Machine-learning estimates, not calculations

Formula; Theory; Remark; W_sep [J m-2]
AgAlTe₂(101)/CdF₂(110); ML-estimated r2SCAN+rVV10; -; 0.8
Cr₃Si(110)/RuO₂(100); ML-estimated r2SCAN+rVV10; -; 6.1
Be(0001)/VSi₂(112̄1) (C40 type); ML-estimated r2SCAN+rVV10; this method has passed no lab check, and failed one on pairs that react; 2.8
ThN(100)/Os(101̄1); ML-estimated r2SCAN+rVV10; -; 3.4
Pm-3m CoGa(110) on Cmc21 Si2N2O(110); ML-estimated r2SCAN+rVV10; this method failed a lab check: work of separation; 1.5
ZrPtGe(101)/TaN(101̄0) [P6̄2m]; ML-estimated r2SCAN+rVV10; -; 3.4
PdCoO₂(011̄2)/Ba₂BiSbO₆(101̄4); ML-estimated r2SCAN+rVV10; this method failed a lab check: work of separation; 1.2
P63/mmc MoTe2(0001) on I41/amd YPO4(100); ML-estimated r2SCAN+rVV10; -; 0.4
I4/mmm NbPd3(112) on P42/mnm NiF2(110); ML-estimated r2SCAN+rVV10; this method failed a lab check: work of separation; 1.1
Ir(111)/BAs(111)B; ML-estimated r2SCAN+rVV10; this method failed a lab check: work of separation; 3.3
LaTe(100)/Ga(001); ML-estimated r2SCAN+rVV10; -; 1.4
TiSi₂(001) [Fddd]/RbLuO₂(101̄4); ML-estimated r2SCAN+rVV10; this method failed a lab check: work of separation; 0.8
Ru(101̄1)/TiAlN₂(001) [rock salt (100)]; ML-estimated r2SCAN+rVV10; -; 3.8
RhTe(101̄0)/TlBr(100); ML-estimated r2SCAN+rVV10; this method failed a lab check: work of separation; 0.3
PtSi(100)/BaNb₄O₆(001); ML-estimated r2SCAN+rVV10; -; 1.7
Pnnm PtGe2(110) on Pa-3 PdAs2(100); ML-estimated r2SCAN+rVV10; -; 1.4